ML estimates (not calculations).

When the (013) face of PtCaO3 (Pnma, No. 62) (from the bulk band edges) is calculated with ML-DFT-HSE06, the ionization energy is 6.48 eV.
When Mg6Al17Pd8Pt6 (P4/mmm) is calculated with ML-DFT-r2SCAN, the Drude plasma energy ħΩ_p is 4.74 eV.
When CoNiAsO6 (P-31c, No. 163) is calculated with ML-r2SCAN+U, the Drude plasma energy ħΩ_p is 1.43 eV.
We ran ML-HSE06+SOC on SiGe (Ge content 96.875%)/SiGe (Ge content 12.5%), strained to Si0.25Ge0.75 (110) (remark: this method failed a lab check) and found that its electron barrier from Si0.03125Ge0.96875 into Si0.875Ge0.125 is -0.39 eV.
When Ga4Al2Pd (C2/m, No. 12) is calculated with ML-DFT-r2SCAN, the K0 is 84 GPa.
We ran ML-r2SCAN+rVV10 on Hf4Ge2Si4SeTe (Amm2, No. 38) and found that its predicted energy band gap is 0.00 eV.
We ran ML-r2SCAN with HSE06's shift on amorphous Ba44Al40Si16 oxynitride with 50% N (remark: a learned potential made the glass; this method failed a lab check) and found that its predicted Tauc gap is 3.19 eV.
When melt-quenched amorphous Ga0.76S0.24 is calculated with an ML model of a learned potential, the mass per unit volume is 4.34 g cm⁻³.
We ran ML-DFT-r2SCAN on melt-quenched amorphous Co0.14B0.2P0.66 (remark: a learned potential made the glass; the modulus is about 15% above a fully relaxed glass's) and found that its elastic modulus is 99 GPa.
When Zn6Ga8Cu4Sn3O3 (R-3m) is calculated with ML-DFT-PBEsol, the electron-phonon resistivity at 300 K is 20.6 micro-ohm cm.
When melt-quenched amorphous HfAlLaOxNy (Hf:Al:La = 78:17:5, O:N = 76:24) is calculated with ML-r2SCAN+rVV10 (remark: a learned potential made the glass), the formation energy is -3.15 eV per atom.
When NbKCs2Te4 (R-3c, No. 167) is calculated with ML-DFT-HSE06, the predicted energy band gap is 1.80 eV.
When AgInCaTe2Se (I-42m, No. 121) is calculated with ML-r2SCAN+rVV10, the Tr(κL)/3 of the isotopically pure material at 300 K (BTE, r2SCAN functional) is 0.55 W m⁻¹ K⁻¹.
We ran ML-r2SCAN+rVV10 on CsKO (C2/m, No. 12) and found that its hole effective mass mh* is 4.6 m0.
When the (10-1) face of MnNb4Se10·4H2O (P-1, No. 2) is calculated with ML-r2SCAN+U, the surface energy per unit area is 0.15 J/m2.
When melt-quenched amorphous Ge0.09As0.65S0.26 is calculated with an ML model of a learned potential, the mass per unit volume is 3.92 g cm⁻³.
We ran ML-HSE06+SOC on In0.625Al0.375As0.625Sb0.375/InP, strained to GaSb (001) (remark: this method failed a lab check) and found that its hole barrier from In0.625Al0.375As0.625Sb0.375 into InP is 0.39 eV.
We ran an ML model of the study of adsorption in HSE06+D4 (starting from r2SCAN's structures) on the (31-1) face of ZrAl2SrO6 (C2/c, No. 15) and found that its E_ads(F) from HSE06+D4 is 0.50 eV.
When the (100) surface of Sc6Mg5Ge (Cmmm) is calculated with ML-DFT-r2SCAN, the surface energy per unit area is 1.11 J/m2.
When Pb3Au on amorphous HfO2 is calculated with ML-DFT-r2SCAN (remark: a learned potential made the glass), the rigid work of separation is 0.28 J/m2.
When GaN(0001) covered by Mo3Ga is calculated with ML-DFT-r2SCAN, the energy per unit interface area is 2.00 J/m2.
When a neutral vacant Y site in CrYC2 (P63/mmc, No. 194) (Y-rich chemical potentials) is calculated with ML-DFT-r2SCAN, the E_f is 3.66 eV.
We ran ML-DFT-r2SCAN on Rh3VTi5 (P-3m1, No. 164) and found that its predicted energy band gap is 0.00 eV.
When a neutral vacant U site in UCdSr2O6 (P21/c, No. 14) (U-rich chemical potentials) is calculated with ML-DFT-r2SCAN, the E_f is 15.48 eV.
We ran ML-r2SCAN+rVV10 on a neutral Ag vacancy in Mg5IrAg4 (P4/mmm) (Ag-rich) and found that its E_f is 0.63 eV.
We ran ML-r2SCAN+U on TiNiNa2O4 (P2/c, No. 13) and found that its E_f is -2.34 eV per atom.
When the (201) surface of La2O3 (Pnma) is calculated with ML-DFT-r2SCAN, the ionization energy is 5.01 eV.
We ran ML-DFT-r2SCAN on PtCaP2Se7 (P4/mmm, No. 123) and found that its me* is 0.57 m0.
We ran ML-DFT-r2SCAN on the (331) face of Sb2IrNi (Fm-3m, No. 225) and found that its work function φ is 4.61 eV.
When amorphous Ta68Sr18Al14 oxide is calculated with ML-r2SCAN+rVV10 (remark: a learned potential made the glass), the density (d) is 6.76 g cm⁻³.
We ran ML-r2SCAN+rVV10 with HSE06 band edges on Pnnm OsAs2(101) on I41/a BaAu2O4(100) and found that its hole barrier from OsAs2 into BaAu2O4 is 1.35 eV.
We ran an ML model of a dielectric-dependent hybrid+SOC on β-(Al0.75Ga0.25)2O3/β-Al1.25In0.25Ga0.5O3, strained to β-AlIn0.25Ga0.75O3 (−201) (remark: this method failed a lab check) and found that its electron barrier from β-Al1.5Ga0.5O3 into β-Al1.25In0.25Ga0.5O3 is -0.43 eV.